{"compound": "amorphous As₁₄Se₈₁S₅", "method": "ML-r2SCAN+rVV10", "remark": "a learned potential made the glass", "formation energy [eV/atom]": 0.06}
{"compound": "Os₃As₂S₄", "space_group": "P2₁", "method": "ML-r2SCAN+rVV10", "bulk modulus [GPa]": 189}
{"compound": "MgPdTe", "space_group": "F-43m", "system": "(331) surface", "method": "ML-r2SCAN+rVV10", "surface energy [J/m²]": 0.87}
{"compound": "Ba3Sr2Au15", "space_group": "P-3", "method": "ML-DFT (PBEsol)", "bulk modulus [GPa]": 72}
{"compound": "monolayer PbI₂ contacted by Pb(100)", "method": "ML-r2SCAN+rVV10 with HSE06 band edges", "remark": "this method failed a lab check", "electron barrier [eV]": -0.24}
{"compound": "ZrPt3Si", "space_group": "Cmcm", "system": "neutral Pt vacancy, Pt-rich", "method": "ML-r2SCAN meta-GGA", "formation energy [eV]": 1.56}
{"compound": "yavapaiite-type BaSn(PO₄)₂", "system": "Al substituting for Sn", "method": "ML-r2SCAN with HSE06 band edges", "remark": "further charges may be stable", "transition level above valence band (0/-1) [eV]": 1.71}
{"compound": "monolayer SnSe₂ contacted by Td-MoTe₂", "method": "ML-r2SCAN+rVV10", "unrelaxed work of separation [J/m²]": 0.26}
{"compound": "Zn(0001)/β-gallia-type Ga₂O₃(100) interface", "method": "ML-r2SCAN+rVV10", "remark": "this method failed a lab check", "work of separation [J/m²]": 0.49}
{"compound": "amorphous SiO₂/HfO₂ gate stack with 75% Na–25% Ba oxide dipole layer", "method": "ML-r2SCAN meta-GGA", "remark": "a learned potential made the glass; this method failed a lab check; the HfO2 is largely crystalline", "threshold shift [V]": -1.575}
{"compound": "PrCu₈Si₆Pd₅", "space_group": "Amm2", "method": "ML-r2SCAN meta-GGA", "bulk modulus [GPa]": 152}
{"compound": "Cmcm HfGe2(010) on C2/c Y2MoO6(100)", "method": "ML-r2SCAN+rVV10", "remark": "this method failed a lab check", "work of separation [J/m²]": 1.78}
{"compound": "Zr3O3N2", "space_group": "Cmcm", "system": "Co on Zr's site", "method": "ML-HSE06 hybrid DFT", "remark": "further charges may be stable", "transition level above valence band (0/-1) [eV]": 0.77}
{"compound": "W3Se4", "space_group": "R-3", "system": "(3-1-21) surface", "method": "ML-r2SCAN meta-GGA", "adsorption energy of H by r2SCAN [eV]": 0.08}
{"compound": "amorphous 59Lu₂O₃–30In₂O₃–11Ga₂O₃ (mol%)", "method": "ML-r2SCAN+rVV10", "remark": "a learned potential made the glass", "Young's modulus [GPa]": 113}
{"compound": "C2/c Li3TaO4(001) on P-4m2 AlGaAs2(100) [zincblende (110)]", "method": "ML-r2SCAN+rVV10 with HSE06 band edges", "valence offset (film less substrate) [eV]": -3.72}
{"compound": "BiS₂", "space_group": "I4₁/a", "system": "(101) slab, from the bulk band edges", "method": "ML-HSE06 hybrid DFT", "ionization potential [eV]": 5.36}
{"compound": "amorphous 70TeO₂–20TiO₂–10ZrO₂ (mol%)", "method": "ML-r2SCAN+rVV10", "remark": "a learned potential made the glass", "formation energy [eV/atom]": -1.77}
{"compound": "CdMo2O5(SeO3)2", "space_group": "P-1", "method": "ML-HSE06 hybrid DFT", "predicted band gap [eV]": 3.77}
{"compound": "Ba(H₂PO₂)₂", "space_group": "Ccce", "method": "ML-r2SCAN+rVV10", "shear modulus [GPa]": 11.0}
{"compound": "Ca2CdZn", "space_group": "P4/mmm", "system": "(100) surface", "method": "ML-r2SCAN+rVV10", "work function [eV]": 3.28}
{"compound": "largely disordered TlCo/amorphous HfO₂ stack", "method": "ML-r2SCAN meta-GGA", "remark": "a learned potential made the glass; this method failed a lab check", "effective work function [eV]": 4.02}
{"compound": "CoSi2", "space_group": "P63/mmc", "system": "Si and Co on each other's sites, charge: 0", "method": "ML-r2SCAN meta-GGA", "energy to exchange two nearby atoms [eV]": 2.84}
{"compound": "I4/mcm BaTe₂(101) grown on C2/m SrBi₂O₄(100)", "method": "ML-r2SCAN+rVV10", "remark": "this method failed a lab check", "work of separation [J/m²]": 0.35}